{"formula": "YIr2 (100) (Fd-3m)/Ca3Ti2O7 (100) (Cmc21)", "xc": "ML-r²SCAN+rVV10", "remark": "this method failed a lab check", "ideal work of separation [J m-2]": 1.9}
{"formula": "Cmcm VB(010) on Cmcm ZrSi(111)", "xc": "ML-r²SCAN+rVV10", "remark": "this method failed a lab check", "ideal work of separation [J m-2]": 4.1}
{"formula": "Pd (111) (Fm-3m)/6H SiC (10-10)", "xc": "ML-r²SCAN+rVV10", "remark": "this method failed a lab check", "ideal work of separation [J m-2]": 3.9}
{"formula": "ZnCr2O4 (100) (Fd-3m)/RuAl2 (001) (Fddd)", "xc": "ML-r²SCAN+rVV10", "remark": "this method failed a lab check", "ideal work of separation [J m-2]": 2.6}
{"formula": "VN (100) (Fm-3m)/GaAs (100) (F-43m)", "xc": "ML-r²SCAN+rVV10", "remark": "this method failed a lab check", "ideal work of separation [J m-2]": 1.1}
{"formula": "Pt2Si (100) (I4/mmm)/InGaN2 (110) (Pmc21) [wurtzite (10-10)]", "xc": "ML-r²SCAN+rVV10", "remark": "this method failed a lab check", "ideal work of separation [J m-2]": 2.3}
{"formula": "Fm-3m Au(100) on P-6m2 ZrTe(10-10), fit 2", "xc": "ML-r²SCAN+rVV10", "remark": "this method failed a lab check", "ideal work of separation [J m-2]": 1.1}
{"formula": "Li3TaO4 (001) (C2/c)/AgAlTe2 (110) (I-42d)", "xc": "ML-r²SCAN+rVV10", "remark": "this method failed a lab check", "ideal work of separation [J m-2]": 0.6}